A machine-learned model estimated all of the following values to approximate the stated functional; they are not calculations or measurements. Some random noise has been added.

Method: ML-estimated r2SCAN meta-GGA; property: interface segregation energy; structure: an interstitial vanadium atom at the junction of a-SnO2 and Si(100) (remark: an idealized interface; a learned potential made the glass); value: -2.8 eV.
Next is an extra tungsten atom between lattice sites at the boundary between Si(100) and a film of TiB (remark: an idealized interface), where ML-estimated r2SCAN meta-GGA puts the bulk-to-interface segregation energy at -2.68 eV.
The table lists the ML-estimated r2SCAN meta-GGA best-site segregation energy (interface minus semiconductor interior) for boron occupying one Si site at an interface site in the V2H/Si(100) stack (remark: an idealized interface) as -0.5 eV.
If ML-estimated r2SCAN meta-GGA is used for a substitutional tellurium atom at the plane of contact between Pt3Ga (relaxed from COD 1523390) and Si(100) (remark: an idealized interface), the resulting dopant segregation energy (best interface site relative to the semiconductor interior, negative if the interface is preferred) is -2.0 eV.
In the ML-estimated r2SCAN meta-GGA description of germanium occupying one Si site at the junction of Ti2In5 and Si(111) (remark: an idealized interface), the dopant segregation energy (best interface site relative to the semiconductor interior, negative if the interface is preferred) is 0.1 eV.
For the segregation energy (negative when the best interface site is more stable than a site inside the semiconductor) for one lithium atom in an interstitial position at an interface site in the a-HfSiO4/Si(100) stack (remark: an idealized interface; a learned potential made the glass), the ML-estimated r2SCAN meta-GGA value is -2.1 eV.
We consider interstitial cobalt at the interface between Ru and Si(110) (remark: an idealized interface), for which the ML-estimated r2SCAN meta-GGA segregation energy (dopant energy at the best interface site minus that inside the semiconductor) is about -3.05 eV.
Using ML-estimated r2SCAN meta-GGA, we find that the interface segregation energy for an interstitial platinum atom at the interface between Yb3Ge5 and Ge(100) (remark: an idealized interface) is about -3.58 eV.
We report the ML-estimated r2SCAN meta-GGA best-site segregation energy for selenium at a site normally held by Si at the interface between LaGe (relaxed from COD 7222537) and Si(111) (remark: an idealized interface) as -3.3 eV.
System: the Cu_i defect at the buried interface of Rh (fcc)-covered Ge(100) (remark: an idealized interface); functional: ML-estimated r2SCAN meta-GGA; segregation energy (minimum dopant energy over interface sites minus its energy within the semiconductor): about -1.8 eV.
The ML-estimated r2SCAN meta-GGA value of the solute segregation energy (energy with the dopant at its preferred interface site less that with it in the semiconductor) for carbon occupying one Si site at the junction of Zr2Ag and Si(100) (remark: an idealized interface) is about -1.3 eV.
The predicted segregation energy per dopant atom for the tungsten interstitial at the junction of a-Sc0.9Hf0.1O1.55 and Si(100) (remark: an idealized interface; a learned potential made the glass), using ML-estimated r2SCAN meta-GGA, is 0.11 eV.
We consider antimony on a host lattice site at the interface between WGe2 (MoSi2 type) and Si(100) (remark: an idealized interface), for which the ML-estimated r2SCAN meta-GGA interface segregation energy (referenced to the dopant inside the semiconductor, negative if the best interface site attracts it) is about -1.4 eV.
Checked the ML-estimated r2SCAN meta-GGA bulk-to-interface transfer energy (dopant energy at the best interface site minus that in the semiconductor) for germanium occupying one Si site at an interface site in the a-Mg0.8Al0.2O1.1/Si(100) stack (remark: an idealized interface; a learned potential made the glass) and got 0.0 eV.
With exchange and correlation described by ML-estimated r2SCAN meta-GGA, the interface segregation energy (lowest-energy interface site minus semiconductor bulk site) for the Te_Ge substitutional defect at an interface site in the LaGe/Ge(100) stack (remark: an idealized interface) is -2.84 eV.
What does ML-estimated r2SCAN meta-GGA give for the segregation energy (energy change on moving the dopant from inside the semiconductor to its most stable interface site) of one vanadium atom in an interstitial position at the plane of contact between VIr (relaxed from COD 2310206) and Si(100) (remark: an idealized interface)? about -1.74 eV.
Q: What is the ML-estimated r2SCAN meta-GGA interface segregation energy (lowest-energy interface site minus semiconductor bulk site) for an interstitial zinc atom at the interface of SiGe(100) with an overlayer of Y3Au2 (relaxed from COD 2018283) (remark: an idealized interface)? A: -2.0 eV.
This section concerns the Rh2Ge (Co2Si type)/Si(100) heterointerface hosting the molybdenum interstitial (remark: an idealized interface), whose interface segregation energy in ML-estimated r2SCAN meta-GGA is -2.10 eV.
